{"compound": "Mg3W2O4F8", "space_group": "Pmma", "method": "ML-r2SCAN+U shifted to the HSE06 gap", "direct-transition absorption coefficient α(589 nm) [per μm]": 0}
{"compound": "Rb2MoCl6", "space_group": "I4/m", "method": "ML-r2SCAN+U+rVV10 shifted to the HSE06 gap", "direct-transition absorption coefficient α(589 nm) [per μm]": 1}
{"compound": "Ra2CdGe2O7", "space_group": "P-421m", "method": "ML-r2SCAN shifted to the HSE06 gap", "direct-transition absorption coefficient α(589 nm) [per μm]": 0}
{"compound": "Cs2TaSeCl5", "space_group": "I4mm", "method": "ML-r2SCAN+rVV10 shifted to the HSE06 gap", "direct-transition absorption coefficient α(589 nm) [per μm]": 0}
{"compound": "CrNbO2Br6", "space_group": "P-1", "method": "ML-r2SCAN+U+rVV10 shifted to the HSE06 gap", "direct-transition absorption coefficient α(589 nm) [per μm]": 13}
{"compound": "PdMn4O10", "space_group": "P1", "method": "ML-r2SCAN+U shifted to the HSE06 gap", "direct-transition absorption coefficient α(589 nm) [per μm]": 0}
{"compound": "Cr(NH3)4FCl2", "space_group": "C2/m", "method": "ML-r2SCAN+U+rVV10 shifted to the HSE06 gap", "direct-transition absorption coefficient α(589 nm) [per μm]": 0}
{"compound": "Mn5SiO8", "space_group": "C2", "method": "ML-r2SCAN+U shifted to the HSE06 gap", "direct-transition absorption coefficient α(589 nm) [per μm]": 9}
{"compound": "SrBiPO5", "space_group": "Pbcn", "method": "ML-r2SCAN shifted to the HSE06 gap", "direct-transition absorption coefficient α(589 nm) [per μm]": 0}
{"compound": "PrV2O6(IO3)", "space_group": "Pbcm", "method": "ML-r2SCAN shifted to the HSE06 gap", "direct-transition absorption coefficient α(589 nm) [per μm]": 0}
{"compound": "Y3AuO6", "space_group": "P63mc", "method": "ML-r2SCAN shifted to the HSE06 gap", "direct-transition absorption coefficient α(589 nm) [per μm]": 0}
{"compound": "Ca2BiNbO6", "space_group": "P4mm", "method": "ML-r2SCAN shifted to the HSE06 gap + spin-orbit coupling", "direct-transition absorption coefficient α(589 nm) [per μm]": 0}
{"compound": "PoS2", "space_group": "R-3m", "method": "ML-r2SCAN shifted to the HSE06 gap", "direct-transition absorption coefficient α(589 nm) [per μm]": 5}
{"compound": "Bi10PdO9Br10", "space_group": "P-4", "method": "ML-r2SCAN shifted to the HSE06 gap + spin-orbit coupling", "direct-transition absorption coefficient α(589 nm) [per μm]": 0}
{"compound": "RbTeS3", "space_group": "P-1", "method": "ML-r2SCAN+rVV10 shifted to the HSE06 gap", "direct-transition absorption coefficient α(589 nm) [per μm]": 0}
{"compound": "Li4ZrGeO6", "space_group": "P21/c", "method": "ML-r2SCAN shifted to the HSE06 gap", "direct-transition absorption coefficient α(589 nm) [per μm]": 0}
{"compound": "LaAuSnTe3", "space_group": "Cmcm", "method": "ML-r2SCAN+rVV10 shifted to the HSE06 gap", "direct-transition absorption coefficient α(589 nm) [per μm]": 27}
{"compound": "BaLuGe4N7", "space_group": "P63mc", "method": "ML-r2SCAN shifted to the HSE06 gap", "direct-transition absorption coefficient α(589 nm) [per μm]": 0}
{"compound": "Na4Li2Ga4Ge2S9", "space_group": "P-1", "method": "ML-r2SCAN+rVV10 shifted to the HSE06 gap", "direct-transition absorption coefficient α(589 nm) [per μm]": 0}
{"compound": "Li5AuO2Se", "space_group": "P4/mmm", "method": "ML-r2SCAN shifted to the HSE06 gap", "direct-transition absorption coefficient α(589 nm) [per μm]": 0}
{"compound": "Sr3Th2HfP6", "space_group": "C2/m", "method": "ML-r2SCAN+rVV10 shifted to the HSE06 gap", "direct-transition absorption coefficient α(589 nm) [per μm]": 30}
{"compound": "InGeS3", "space_group": "P-31m", "method": "ML-r2SCAN+rVV10 shifted to the HSE06 gap", "direct-transition absorption coefficient α(589 nm) [per μm]": 0}
{"compound": "YNi2TaO6", "space_group": "R3", "method": "ML-r2SCAN+U shifted to the HSE06 gap", "direct-transition absorption coefficient α(589 nm) [per μm]": 0}
{"compound": "Ca2Si3O8", "space_group": "P21", "method": "ML-r2SCAN shifted to the HSE06 gap", "direct-transition absorption coefficient α(589 nm) [per μm]": 0}
{"compound": "Na2ReH9", "space_group": "Cm", "method": "ML-r2SCAN shifted to the HSE06 gap", "direct-transition absorption coefficient α(589 nm) [per μm]": 0}
{"compound": "SrBiO2I", "space_group": "Cmcm", "method": "ML-r2SCAN shifted to the HSE06 gap", "direct-transition absorption coefficient α(589 nm) [per μm]": 0}
{"compound": "Bi2AlS4Br", "space_group": "C2/m", "method": "ML-r2SCAN+rVV10 shifted to the HSE06 gap", "direct-transition absorption coefficient α(589 nm) [per μm]": 0}
{"compound": "CaPtPoO6", "space_group": "P312", "method": "ML-r2SCAN shifted to the HSE06 gap", "direct-transition absorption coefficient α(589 nm) [per μm]": 0}
{"compound": "Rb2EuF5", "space_group": "C2/m", "method": "ML-r2SCAN shifted to the HSE06 gap", "direct-transition absorption coefficient α(589 nm) [per μm]": 0}
{"compound": "CsTm2BO5", "space_group": "Fd-3m", "method": "ML-r2SCAN shifted to the HSE06 gap", "direct-transition absorption coefficient α(589 nm) [per μm]": 0}
{"compound": "MgZn15V16O48", "space_group": "P1", "method": "ML-r2SCAN+U shifted to the HSE06 gap", "direct-transition absorption coefficient α(589 nm) [per μm]": 1}
{"compound": "LuPaTiO6", "space_group": "P-31c", "method": "ML-r2SCAN shifted to the HSE06 gap", "direct-transition absorption coefficient α(589 nm) [per μm]": 0}